Learned estimates of DFT results for real and hypothetical materials (not calculations):

compound  symmetry  method  bulk modulus [GPa]
Ba30Hg4Pt5Au6Se2S3  R-3m  ML-r2SCAN  22.9
Ca2RhIrO6  C2/m  ML-r2SCAN  185
ScPS3  P21/m  ML-r²SCAN+D4  29.6
CuGdF5  I41/a  ML-r2SCAN  89